Estimated by a model fitted to DFT

ML-r2SCAN+rVV10 gives CoAl(110) deposited on TiSi(001) (FeB type) (remark: this method has passed no lab check, and failed one on pairs that react) a work of separation of 3.09 J/m². ML-r2SCAN+rVV10 gives MgCu2-type YNi₂(100) on top of D019 Ti₃Al(0001) a work of separation of 3.78 J/m².